At the ML-HSE06+SOC level, a ZnCdSe (56.25% Zn)/In$_{0.875}$Ga$_{0.125}$As$_{0.3125}$P$_{0.6875}$ heterostructure (substrate: Mg$_{0.625}$Hg$_{0.375}$Se(001)) (remark: this method failed a lab check) shows a hole barrier from Zn$_{0.5625}$Cd$_{0.4375}$Se into In$_{0.875}$Ga$_{0.125}$As$_{0.3125}$P$_{0.6875}$ of -0.52 eV.

According to ML-r²SCAN, Y7Ta6Si5N9 [I4/mcm] has a K$_{0}$ of 180 GPa.

At the ML-HSE06 level, Ga7AlAs8 [F-43m] shows a predicted band gap of 1.49 eV.

At the ML-r2SCAN+U+rVV10 level, VC$_{8}$O$_{4}$I$_{4}$·4H$_{2}$O (011) [#2] (from the bulk band edges) shows a VBM depth below vacuum of 5.75 eV.

At the ML-r2SCAN+rVV10 level, amorphous Zr59Ti27Si14 oxide (remark: a learned potential made the glass) shows a mass density of 4.65 g/cm³.

According to ML-r2SCAN+U, AgV5Zn5BO18 [P1] has a K$_{0}$ of 112 GPa.

According to ML-r²SCAN, Ca$_{7}$BeZn$_{16}$P$_{16}$ (10$\bar{1}$2) [#156] has a surface formation energy of 0.70 J/m^2.

At the ML-r2SCAN+rVV10 level, As10Cl19Mg2N3 [P21] shows an effective mass of a hole (m*$_{h}$) of 8.9 m0.

At the ML-HSE06 level, Bi8SnGe5O24 [I-4] shows an optical dielectric constant of 4.44.

According to ML-HSE06, InAt (011) [#63] (from the bulk band edges) has a VBM depth below vacuum of 4.90 eV.

At the ML-r²SCAN level, Pd$_{9}$Si$_{2}$ [#62] shows a ΔH$_{f}$ of -0.45 eV/atom.

At the ML-r²SCAN level, CaEuH$_{2}$F$_{2}$ [#5] shows an electron band mass of 0.89 m0.